crystal  space group  theory  result
kesterite Ag2ZnSiSe4  -  ML-r²SCANh  ion-clamped dielectric constant 6.4
orthorhombic Ba1 Er2 S4  Pnma  ML-r2SCAN  ion-clamped dielectric constant 5.5
tetragonal La2 O2 Se1 Te2 Zn2  I-4m2  ML-r2SCAN  ε_elec from r2SCAN 7.0
monoclinic Cl6 Rb1 Sc2  C2/m  ML-HSE06  ion-clamped dielectric constant 3.4
monoclinic Ge2 O3 Se1  C2  ML-r²SCAN and r²SCAN+rVV10  ion-clamped dielectric constant 3.7
SrScO(TaO4)  C2/c  ML-r2SCAN  ion-clamped dielectric constant 3.9
Sc8V7WO32  P1  ML-HSE06  ion-clamped dielectric constant 4.7
monoclinic Ba1 F7 Fe1 Hg1  Cc  ML-r²SCAN+U and HSE06  ion-clamped dielectric constant 2.6
orthorhombic Ag1 K2 Sb2 Sc1  Ibam  ML-r2SCAN  ε_elec from r2SCAN 7.9
delafossite EuCuO2  -  ML-r2SCAN  ε_elec from r2SCAN 5.4
orthorhombic Hg1 O5 Zr2  Cmcm  ML-HSE06  ion-clamped dielectric constant 4.0
trigonal Cd2 Cl8 Cs3 Rb1  P-3m1  ML-r²SCAN+rVV10 and HSE06  ion-clamped dielectric constant 2.5
Sr3LaP3  Cmce  ML-r²SCAN and r²SCAN+rVV10  ion-clamped dielectric constant 8
RbNbV2Mo4O20  P-3m1  ML-r²SCAN and HSE06  ion-clamped dielectric constant 4.0
monoclinic Ga1 O5 Sc1 Si1  P2/m  ML-r2SCAN  ε_elec from r2SCAN 3.4
ZnMn(InO3)2  P21  ML-HSE06  ion-clamped dielectric constant 5.2